According to ML-r²SCAN, a (101) slab of RbAl3O5 in Pnma has an E_vac − E_VBM of 4.62 eV.

According to ML-r²SCAN+rVV10, a (100) slab of P2O5 in P4_12_12 has an E_vac − E_VBM of 9.87 eV.

According to ML-r²SCAN+rVV10, a (011) slab of SbAs7S6 in Pm has an E_vac − E_VBM of 5.68 eV.

At the ML-r²SCAN level, the (100) surface of FrZnGaF6 in Imma shows an E_vac − E_VBM of 7.43 eV.

At the ML-r²SCAN level, a (11-1) slab of Rb3InSb2 in C2/c shows an E_vac − E_VBM of 2.83 eV.

According to ML-r²SCAN+rVV10, a (001) slab of AuGaO2 in I-4m2 has an E_vac − E_VBM of 5.66 eV.

At the ML-r²SCAN level, a (010) slab of Sr8Ga2PbS10 in Imm2 shows an E_vac − E_VBM of 3.83 eV.

At the ML-r²SCAN level, a (11-20) slab of BaY2Si2Ge4N10 in P6_3mc shows an E_vac − E_VBM of 4.80 eV.

At the ML-r²SCAN level, a (001) slab of PtGe2O6 in Pbcn shows an E_vac − E_VBM of 7.22 eV.

At the ML-r²SCAN+rVV10 level, the (210) surface of Mg17Te9Se2S6 in P-4 shows an E_vac − E_VBM of 5.91 eV.

At the ML-r²SCAN+rVV10 level, the (01-12) surface of NaBa3TaS6 in R-3c shows an E_vac − E_VBM of 3.66 eV.

At the ML-r²SCAN level, a (110) slab of Ca3Ga3N5 in P2/m shows an E_vac − E_VBM of 3.44 eV.

At the ML-r²SCAN+rVV10 level, a (120) slab of Sn3O5 in Pmn2_1 shows an E_vac − E_VBM of 5.93 eV.

At the ML-r²SCAN+rVV10 level, a (100) slab of CaO in Fm-3m shows an E_vac − E_VBM of 4.31 eV.

According to ML-r²SCAN, a (110) slab of Tl3VSe4 in F-43m has an E_vac − E_VBM of 5.28 eV.

At the ML-r²SCAN+rVV10 level, the (010) surface of Sr2BiO2(AsO4) in Cmc21 shows an E_vac − E_VBM of 6.05 eV.

According to ML-r²SCAN+rVV10, a (100) slab of AlI3Cl6 in C2/c has an E_vac − E_VBM of 6.82 eV.

At the ML-r²SCAN+rVV10 level, the (10-11) surface of Ti2N2S in P63/mmc shows an E_vac − E_VBM of 5.46 eV.

According to ML-r²SCAN, a (10-1) slab of Y2TiO5 in C2/c has an E_vac − E_VBM of 6.68 eV.

According to ML-r²SCAN, the (101) surface of ZnGa3HfN5 in C2221 has an E_vac − E_VBM of 5.28 eV.

At the ML-r²SCAN level, a (011) slab of RbPrBi2Te5 in Pnma (remark: 4f levels left out) shows an E_vac − E_VBM of 4.85 eV.

At the ML-PBEsol level, a (112) slab of Lu2ZnO4 in Imm2 shows an E_vac − E_VBM of 5.27 eV.

At the ML-r²SCAN level, a (110) slab of NaOsO3 in P-43m shows an E_vac − E_VBM of 5.22 eV.

At the ML-r²SCAN+rVV10 level, a (201) slab of SnPb3Br2Cl2F4 in C2 shows an E_vac − E_VBM of 6.59 eV.